Q: What does ML-r²SCAN+rVV10 give for C20H20S2 (space group P-1, No. 2)?
A: The predicted direct band gap is 2.69 eV.

Task: estimate the ML-r²SCAN+rVV10 result for Cr4 In1 Ni1 S8 (space group F-43m, No. 216).
Answer: predicted direct band gap 0.43 eV